- monoclinic silver beryllium aluminum telluride (AgBeAlTe$_3$) (space group Cm), beryllium on the silver site: ML-HSE06 (remark: further charges may be stable) (+1/0) charge transition level above the VBM 1.68 eV
- tetragonal cadmium phosphide (CdP$_2$) (space group P4$_3$2$_1$2), substitutional magnesium impurity at the phosphorus site: ML-r2SCAN with HSE06 band edges (remark: further charges may be stable) (+1/0) charge transition level above the VBM 0.97 eV
- tetragonal calcium lanthanum aluminum oxide (CaLa$_2$Al$_2$O$_7$) (space group I4/mmm), oxygen vacancy: ML-HSE06 (remark: further charges may be stable) (+1/0) charge transition level above the VBM 4.17 eV
- orthorhombic gallium aluminum nitride (GaAl$_3$N$_4$) (space group Pmn2$_1$), nitrogen on the gallium site: ML-DD-RSH-CAM (remark: further charges may be stable) (+1/0) charge transition level above the VBM 2.67 eV
- monoclinic LiC$_2$O$_2$ (space group C2/m), substitutional scandium impurity at the oxygen site: ML-r2SCAN with HSE06 band edges (remark: further charges may be stable) (+1/0) charge transition level above the VBM 1.95 eV
- rhombohedral potassium dysprosium sulfide (KDyS$_2$) (space group R-3m), substitutional zirconium impurity at the dysprosium site: ML-r2SCAN+rVV10 with HSE06 band edges (remark: further charges may be stable; 4f levels left out) (+1/0) charge transition level above the VBM 2.55 eV
- orthorhombic copper calcium oxide (CuCa$_2$O$_3$) (space group Cmcm), oxygen vacancy: ML-r2SCAN+rVV10 with HSE06 band edges (remark: further charges may be stable) (+1/0) charge transition level above the VBM 1.62 eV
- orthorhombic copper zinc vanadium oxide (CuZnVO$_4$) (space group Cmcm), oxygen vacancy: ML-HSE06 (remark: further charges may be stable) (+1/0) charge transition level above the VBM 1.25 eV
- trigonal Se (space group P3$_1$21), substitutional fluorine atom: ML-r2SCAN+rVV10 with HSE06 band edges (remark: further charges may be stable) (+1/0) charge transition level above the VBM 0.27 eV
- monoclinic lithium tantalum oxide (Li$_5$TaO$_5$) (space group C2/m), substitutional chlorine impurity at the oxygen site: ML-HSE06 (remark: further charges may be stable) (+1/0) charge transition level above the VBM 4.62 eV
- orthorhombic barium copper selenide (BaCu$_2$Se$_2$) (space group Fddd), barium vacancy: ML-HSE06 (remark: further charges may be stable) (+1/0) charge transition level above the VBM 0.01 eV
- tetragonal silver magnesium aluminum telluride (AgMg$_2$AlTe$_4$) (space group I-42m), substitutional zirconium impurity at the aluminum site: ML-r2SCAN+rVV10 with HSE06 band edges (remark: further charges may be stable) (+1/0) charge transition level above the VBM 1.37 eV